{"formula": "Nb₀.₆₅Zr₀.₃₅O₂.₃₂₅ glass", "xc": "ML-r2SCAN with HSE06's shift", "remark": "a learned potential made the glass; this method failed a lab check", "predicted Tauc optical gap [eV]": 4.25}